Surrogate-model predictions

O on Hf's site next to W on Hf's site in HfO2 [Pca21] was studied in ML-estimated HSE (remark: shallow levels aren't counted), where its transition level above valence band (-2/-3) equals 4.17 eV.